# Approximate values from a learned model for real and hypothetical materials

Task: estimate the ML-HSE06 result for the (10-1) surface plane of monoclinic Ba3B2S6 (C2/c) (from the bulk band edges).
Answer: E_vac − E_VBM 5.12 eV

Task: estimate the ML-r2SCAN result for the (011) surface plane of orthorhombic Ba2TaO3N (Cmcm) (from the bulk band edges).
Answer: E_vac − E_VBM 3.16 eV

Task: estimate the ML-HSE06 result for the (10-10) surface of LaPdAsO6 (P-31c) (from the bulk band edges).
Answer: E_vac − E_VBM 7.51 eV

Q: What does ML-HSE06 give for the (100) surface plane of tetragonal BaAgSF (P4/nmm) (from the bulk band edges)?
A: The E_vac − E_VBM is 4.64 eV.

Task: estimate the ML-r²SCAN+rVV10 result for the (0001) surface of FrBiTe2 (R-3m) (from the bulk band edges).
Answer: E_vac − E_VBM 2.43 eV

Q: What does ML-HSE06 give for the (411) surface plane of tetragonal barium zinc fluoride (I4/mcm) (from the bulk band edges)?
A: The E_vac − E_VBM is 8.81 eV.

Q: What does ML-HSE06 give for the (111) surface plane of monoclinic Sr2Y2TeS6 (P2_1) (from the bulk band edges)?
A: The E_vac − E_VBM is 5.03 eV.

Q: What does ML-r2SCAN give for the (111) surface plane of monoclinic NaSF (C2/m) (from the bulk band edges)?
A: The E_vac − E_VBM is 4.95 eV.

Q: What does ML-HSE06 give for the (001) surface plane of tetragonal MgIn2GeSb4 (I-42m) (from the bulk band edges)?
A: The E_vac − E_VBM is 4.75 eV.

Task: estimate the ML-r2SCAN result for the (01-15) surface plane of rhombohedral Lu3Cu2AgO6 (R-3m) (from the bulk band edges).
Answer: E_vac − E_VBM 4.70 eV

Q: What does ML-HSE06 give for the (010) surface plane of monoclinic In2MgHfO6 (P2_1/c) (from the bulk band edges)?
A: The E_vac − E_VBM is 8.01 eV.

Q: What does ML-HSE06 give for the (100) surface plane of monoclinic BaCr4S7 (P2_1/c) (from the bulk band edges)?
A: The E_vac − E_VBM is 5.06 eV.

Q: What does ML-r2SCAN give for the (001) surface plane of orthorhombic Ca3FeN3 (Cmcm) (from the bulk band edges)?
A: The E_vac − E_VBM is 3.07 eV.

Q: What does ML-r2SCAN give for the (210) surface plane of orthorhombic Hf2Ti2SnPb2O11 (Pbcm) (from the bulk band edges)?
A: The E_vac − E_VBM is 5.33 eV.

Q: What does ML-r2SCAN give for the (112) surface plane of monoclinic SrH2As2O7 (C2/c) (from the bulk band edges)?
A: The E_vac − E_VBM is 8.02 eV.

Task: estimate the ML-r2SCAN result for the (10-1) surface of BaBiBO4 (P21/m) (from the bulk band edges).
Answer: E_vac − E_VBM 4.98 eV

Task: estimate the ML-HSE06 result for the (110) surface plane of monoclinic Ca2Zr3O8 (Cm) (from the bulk band edges).
Answer: E_vac − E_VBM 6.95 eV

Task: estimate the ML-r2SCAN result for the (112) surface of Lu2O2(SeO4) (C2/c) (from the bulk band edges).
Answer: E_vac − E_VBM 7.42 eV

Task: estimate the ML-HSE06 result for the (001) surface plane of orthorhombic disodium acetylide (Immm) (from the bulk band edges).
Answer: E_vac − E_VBM 5.51 eV

Task: estimate the ML-r2SCAN result for the (100) surface plane of tetragonal LaBV2O8 (I-4m2) (from the bulk band edges).
Answer: E_vac − E_VBM 7.94 eV

Task: estimate the ML-r²SCAN+rVV10 result for the (011) surface plane of orthorhombic BaLaAgO3 (Cmcm) (from the bulk band edges).
Answer: E_vac − E_VBM 4.28 eV

Task: estimate the ML-r2SCAN result for the (131) surface plane of orthorhombic arsenious oxide (Cmcm) (from the bulk band edges).
Answer: E_vac − E_VBM 6.37 eV

Task: estimate the ML-r2SCAN result for the (0001) surface plane of trigonal NaB3N (P-3m1) (from the bulk band edges).
Answer: E_vac − E_VBM 2.27 eV

Task: estimate the ML-r²SCAN+U result for the (40-1) surface plane of monoclinic indium orthoniobate (C2/m) (from the bulk band edges).
Answer: E_vac − E_VBM 7.34 eV